Machine-learning estimates for materials that may not exist:

At the ML-DFT-r2SCAN level, the ScNi/InGaP₂ (001) interface shows an interface energy per unit area of -1.09 J/m². At the ML-DFT-r2SCAN level, the EuSi₂/Si (110) interface, with Be segregation shows an interface energy per unit area of 1.08 J/m².